Machine-learning estimates, not calculations

HfZrO4 (Pc), extra C atom between lattice sites adjacent to the Re_Zr substitutional defect, an ordered alloy
functional: ML-estimated HSE06
remark: shallow levels aren't counted
ε(0/-1) referenced to the valence band edge: 3.65 eV

beta-Ga2O3 (C2/m), Cd on the Ga site next to substitutional Hf on the Ga sublattice
functional: surrogate HSE06
remark: shallow levels aren't counted
transition level above valence band (+1/0): 0.56 eV

beta-Si3N4 (P63/m), Sr atom occupying a Si site beside C replacing a Si atom
functional: ML-predicted HSE06
remark: shallow levels aren't counted
E(0/-1) − E_VBM: 1.76 eV

zinc-blende GaAs, one Ga atom in an interstitial position and a single Ta atom replacing Ga side by side
functional: ML-HSE06
remark: shallow levels aren't counted
+3/+1 level relative to the VBM: 0.48 eV

3C-SiC (F-43m), Cl on C's site next to interstitial vanadium (V, which isn't a vacancy)
functional: estimated hybrid DFT (HSE06)
remark: shallow levels aren't counted
(3+/4+) CTL above the VBM: 0.25 eV

zinc-blende SiGe, V_Si defect next to the Be-on-Ge substitution, an ordered alloy
functional: estimated HSE06
remark: shallow levels aren't counted
transition level above valence band (-2/-3): 1.06 eV

rutile SnO2 (P42/mnm), Ga_Sn-Si_Sn pair
functional: ML-HSE06
remark: shallow levels aren't counted
transition level above valence band (0/-1): 1.15 eV

polar orthorhombic HfO2, complex of Cd on the Hf sublattice and one Sr atom in place of a host Hf atom at nearest-neighbour separation
functional: ML-HSE06
remark: shallow levels aren't counted
E(-2/-4) − E_VBM: 1.89 eV

2H-MoS2, Cl substituting for S as a nearest neighbour of Be on the Mo sublattice
functional: ML-predicted HSE06
remark: shallow levels aren't counted
0/-1 level relative to the VBM: 0.16 eV

theta-Al2O3, Ca_Al substitutional defect directly beside N on the O sublattice
functional: estimated HSE06
remark: shallow levels aren't counted
ε(-1/-2) above the valence band maximum: 3.69 eV

quartz-type GeO2, Ca atom occupying a Ge site next to Li substituting for Ge
functional: surrogate HSE06
remark: shallow levels aren't counted
transition level above valence band (-4/-5): 4.7 eV

C (Fd-3m), extra Li atom between lattice sites as a nearest neighbour of substitutional S on the C site
functional: ML-estimated HSE06
remark: shallow levels aren't counted
transition level above valence band (+1/0): 3.59 eV

tetragonal SrTiO3, C on the Sr site paired with substitutional Ga on the Sr sublattice
functional: ML-estimated HSE06
remark: shallow levels aren't counted
transition level above valence band (+3/+1): 2.29 eV

silicon, vacancy left by a missing Si atom paired with one Ge atom in place of a host Si atom at nearest-neighbour distance
functional: ML-predicted HSE06
remark: shallow levels aren't counted
energy of the -1/-2 transition above the valence band top: 1.04 eV

wurtzite AlN, nearest-neighbour pair of the As-on-N substitution and Fe at a site normally held by Al
functional: ML-predicted HSE06
remark: shallow levels aren't counted
+2/+1 charge-state transition energy above the VBM: 0.68 eV

hafnon, HfSiO4, single Ti atom replacing Si immediately neighbouring C at a site normally held by Hf
functional: ML-estimated HSE06
remark: shallow levels aren't counted
(0/-1) level measured from the valence band maximum: 4.3 eV

MgO (Fm-3m), B at a site normally held by Mg as a nearest neighbour of Be at an interstitial site
functional: ML-predicted HSE06
remark: shallow levels aren't counted
E(+1/0) − E_VBM: 5.91 eV

wurtzite GaN, interstitial Mn next to interstitial N
functional: ML-estimated HSE06
remark: shallow levels aren't counted
transition level above valence band (+3/+2): 0.51 eV

hexagonal La2O3 (P-3m1), Nb atom occupying a La site next to a Cl interstitial
functional: ML-HSE06
remark: shallow levels aren't counted
ε(-2/-3) referenced to the valence band edge: 5.15 eV

α-quartz SiO2, extra Li atom between lattice sites next to the Br_O substitutional defect
functional: surrogate HSE06
remark: shallow levels aren't counted
transition level above valence band (+2/0): 4.21 eV

Si2N2O (Cmc21), nearest-neighbor pair of Cd replacing a Si atom and C substituting for Si
functional: ML-predicted HSE06
remark: shallow levels aren't counted
0/-1 ionization level above the VBM: 1.36 eV

zinc-blende InP, V_In vacancy next to interstitial nitrogen
functional: estimated HSE06
remark: shallow levels aren't counted
transition level above valence band (0/-1): 0.69 eV

tungstenite (WS2) (P63/mmc), Ga replacing a S atom next to substitutional N on the S sublattice
functional: estimated HSE06
remark: shallow levels aren't counted
position of the +1/0 level above the VBM: 0.07 eV

bulk 2H-WSe2, Hf substituting for W paired with a N_Se substitution
functional: surrogate HSE06
remark: shallow levels aren't counted
-1/-2 charge-state transition energy above the VBM: 0.83 eV